Neural-network predictions for materials that may not exist.

Q: What does ML-r2SCAN+rVV10 give for the (010) surface of LiGaSeS (space group Cc, #9)?
A: The ionization energy is 6.38 eV.

Q: What does ML-r2SCAN+rVV10 give for BaCu2Se2 (001) covered by WC (10-10) (remark: this method failed a lab check)?
A: The work of separation W_sep is 1.97 J/m2.

Task: estimate the ML-DFT (r2SCAN) result for ordered Cd0.75Zn0.25Se (space group P-43m, #215).
Answer: mean κ_lat at room temperature with no phonon–isotope scattering (r2SCAN phonon BTE) 5.6 W/(m·K)

Task: estimate the ML-DFT (r2SCAN) result for Co5Te (space group P2).
Answer: E_f 0.15 eV atom⁻¹

Q: What does ML-DFT (r2SCAN) give for intermetallic Y4Mg3Sc9Ir8 (space group P4/nbm, #125)?
A: The E_f is -0.79 eV atom⁻¹.

Task: estimate the ML model of a dielectric-dependent hybrid + SOC result for the β-Ga0.75Al1.25O3–β-Al0.5In0.25Ga1.25O3 heterointerface (substrate: β-Al0.5Ga1.5O3(010)) (remark: this method failed a lab check).
Answer: valence band offset of β-Al1.25Ga0.75O3 with respect to β-Al0.5In0.25Ga1.25O3 -0.18 eV

Task: estimate the ML-r2SCAN+rVV10 result for amorphous TiGeAsSb (atomic ratio Ti:Ge:As:Sb = 19:14:10:57) (remark: a learned potential made the glass).
Answer: tensile modulus 47.1 GPa

Q: What does ML-DFT (r2SCAN) give for amorphous SiO2/HfO2 with an oxide layer of 75% Nb and 25% Y (remark: a learned potential made the glass; this method failed a lab check; the HfO2 is largely crystalline)?
A: The Vth shift is -0.183 V.